# Properties predicted by machine learning for materials that may not exist (not simulated directly)

ML-r²SCAN predicts that amorphous Si$_{0.93}$Sc$_{0.07}$O$_{1.13}$N$_{0.557}$ (remark: a learned potential made the glass) has an estimated electronic band gap taking tail states into account of 3.25 eV.
ML-HSE gives amorphous 73.4SiO$_2$-15.2Ta$_2$O$_5$-11.4Y$_2$O$_3$ (mol%) (remark: a learned potential made the glass) an estimated electronic band gap taking tail states into account of 5.22 eV.
ML-HSE gives amorphous 62SiO$_2$-38SrO (mol%) (remark: a learned potential made the glass) an estimated electronic band gap taking tail states into account of 5.38 eV.
ML-HSE gives amorphous Sb8Si5As5S82 (remark: a learned potential made the glass) an estimated electronic band gap ignoring tail states of 2.68 eV.
ML-r²SCAN+D3 predicts that amorphous Si$_{23}$Se$_{70}$Te$_7$ (remark: a learned potential made the glass) has an estimated electronic band gap ignoring tail states of 1.86 eV.
ML-r²SCAN gives amorphous Si$_{0.97}$La$_{0.03}$O$_{1.055}$N$_{0.62}$ (remark: a learned potential made the glass) an estimated electronic band gap taking tail states into account of 3.39 eV.
ML-r²SCAN gives amorphous Te$_{0.84}$La$_{0.16}$O$_{1.444}$N$_{0.317}$ (remark: a learned potential made the glass) an estimated electronic band gap taking tail states into account of 2.15 eV.
ML-HSE gives amorphous Ge$_{18}$As$_{14}$Ga$_{10}$Se$_{39}$S$_{19}$ (remark: a learned potential made the glass) an estimated electronic band gap ignoring tail states of 2.27 eV.
ML-HSE predicts that amorphous Si93Sc7 oxynitride with 22% N (remark: a learned potential made the glass) has an estimated electronic band gap taking tail states into account of 4.57 eV.
ML-r²SCAN predicts that amorphous 67.9SiO$_2$-25.8La$_2$O$_3$-6.3SrO (mol%) (remark: a learned potential made the glass) has an estimated electronic band gap taking tail states into account of 4.55 eV.
ML-HSE predicts that amorphous Ge$_{43}$As$_{21}$Sb$_{11}$Se$_{25}$ (remark: a learned potential made the glass) has an estimated electronic band gap ignoring tail states of 1.49 eV.
ML-r²SCAN gives amorphous Si67Ti33 oxide (remark: a learned potential made the glass) an estimated electronic band gap taking tail states into account of 3.46 eV.
ML-HSE predicts that amorphous Si22Ga6Se72 (remark: a learned potential made the glass) has an estimated electronic band gap ignoring tail states of 2.57 eV.
ML-HSE gives amorphous As$_{15}$P$_4$Si$_2$Se$_{79}$ (remark: a learned potential made the glass) an estimated electronic band gap ignoring tail states of 2.18 eV.
ML-r²SCAN gives amorphous Si$_{0.57}$Sr$_{0.43}$O$_{0.92}$N$_{0.433}$ (remark: a learned potential made the glass) an estimated electronic band gap taking tail states into account of 3.11 eV.
ML-r²SCAN+D3 gives amorphous As$_{11}$Ga$_{12}$Te$_{77}$ (remark: a learned potential made the glass) an estimated electronic band gap ignoring tail states of 0.91 eV.
ML-HSE gives amorphous As$_{29}$S$_{71}$ (remark: a learned potential made the glass) an estimated electronic band gap ignoring tail states of 2.80 eV.
ML-r²SCAN predicts that amorphous Si$_{0.65}$Y$_{0.21}$Al$_{0.14}$O$_{0.97}$N$_{0.57}$ (remark: a learned potential made the glass) has an estimated electronic band gap taking tail states into account of 3.55 eV.
ML-HSE gives amorphous Sr48Si45Mg7 oxynitride with 16% N (remark: a learned potential made the glass) an estimated electronic band gap taking tail states into account of 4.13 eV.
ML-r²SCAN+D3 gives amorphous Ge$_{32}$Ga$_{17}$Se$_{36}$Te$_{15}$ (remark: a learned potential made the glass) an estimated electronic band gap ignoring tail states of 1.41 eV.
ML-HSE predicts that amorphous 71SiO$_2$-29Sc$_2$O$_3$ (mol%) (remark: a learned potential made the glass) has an estimated electronic band gap taking tail states into account of 5.58 eV.
ML-r²SCAN predicts that amorphous Y52Si30Sr18 oxide (remark: a learned potential made the glass) has an estimated electronic band gap taking tail states into account of 4.29 eV.
ML-r²SCAN+D3 gives amorphous As$_{36}$Sb$_{13}$Si$_{51}$ (remark: a learned potential made the glass) an estimated electronic band gap ignoring tail states of 1.47 eV.
ML-HSE gives amorphous As$_{35}$S$_9$Se$_{35}$Te$_{21}$ (remark: a learned potential made the glass) an estimated electronic band gap ignoring tail states of 1.86 eV.